ML-DFT (r2SCAN) gives Lu$_{6}$MoO$_{12}$ [R-3] (evaluated at temperature T = 300 K) an isotopically pure lattice thermal conductivity of 3.14 W/(m K). ML-DFT (r2SCAN) gives EuAu$_{4}$In$_{2}$Ge$_{4}$ [I-42m] (remark: without LO-TO splitting) a highest zone-center phonon of 210 cm⁻¹. ML-DFT (r2SCAN) gives the (011) face of Ba$_{6}$Eu$_{3}$Ga$_{4}$Sn$_{2}$N$_{6}$ [P2$_{1}$/m] a surface energy of 0.63 J/m². ML-r2SCAN+rVV10 predicts that a-Si$_{0.89}$Ca$_{0.11}$O$_{0.565}$N$_{0.883}$ (remark: a learned potential made the glass) has a Young's modulus of 164 GPa. ML-r2SCAN+rVV10 gives a neutral Sc vacancy in ScSe [P-3m1] (Sc-rich) a formation energy of 0.56 eV. ML-DFT (r2SCAN) predicts that Hf$_{3}$Ru on top of amorphous SiO$_{2}$ (remark: a learned potential made the glass; this method failed a lab check) has an effective work function of 3.71 eV. ML-HSE06 with spin–orbit coupling gives GaAs0.8125P0.1875/Si0.5Ge0.5 on GaAs(001) (remark: this method failed a lab check) an electron barrier from the first layer into the second of -0.32 eV. ML-r2SCAN+rVV10 predicts that Al$_{3}$GaH$_{4}$C$_{4}$ [P-4] (temperature: 300) has a mean lattice thermal conductivity with one isotope of each element at 300 K by the Boltzmann equation in r2SCAN of 19.5 W/(m K).